Machine-learning estimates:

SiO<sub>2</sub>–La<sub>2</sub>O<sub>3</sub>–Y<sub>2</sub>O<sub>3</sub> glass (69.3 mol% SiO<sub>2</sub>, 19.6 mol% La<sub>2</sub>O<sub>3</sub>, 11.1 mol% Y<sub>2</sub>O<sub>3</sub>) by ML-r2SCAN (remark: a learned potential made the glass) => predicted electronic band gap taking tail states into account 4.6 eV
amorphous Si93Nd7 oxide by ML-r2SCAN (remark: a learned potential made the glass) => predicted electronic band gap taking tail states into account 4.9 eV
Al<sub>2</sub>O<sub>3</sub>–SiO<sub>2</sub>–Sc<sub>2</sub>O<sub>3</sub> glass (42.1 mol% Al<sub>2</sub>O<sub>3</sub>, 41.3 mol% SiO<sub>2</sub>, 16.7 mol% Sc<sub>2</sub>O<sub>3</sub>) by ML-HSE06 (remark: a learned potential made the glass) => predicted electronic band gap taking tail states into account 5.5 eV
Si<sub>0.73</sub>Ta<sub>0.27</sub>O<sub>1.35</sub>N<sub>0.52</sub> glass by ML-r2SCAN (remark: a learned potential made the glass) => predicted electronic band gap taking tail states into account 2.5 eV